Estimated by a model fitted to DFT

ML-estimated r²SCAN gives V_{P}-mediated As_{P} diffusion in gallium monophosphide (GaP) (q = +1) a migration barrier of 2.78 eV.

ML-predicted HSE06 gives a B_{W}-O_{Se} pair in 2H-tungsten(IV) selenide (remark: shallow levels aren't counted) a trap depth E_c − E_t (0/1-) of 1.24 eV.

estimated HSE06 gives a N_{i}-Na_{i} pair in 2H-moly disulfide (P63/mmc) (remark: shallow levels aren't counted) a trap level E_t − E_v (1+/0) of 0.35 eV.

ML-predicted r²SCAN gives V_{Si}-mediated As_{Si} diffusion in 3C-carborundum (q = -1) a migration barrier of 3.93 eV.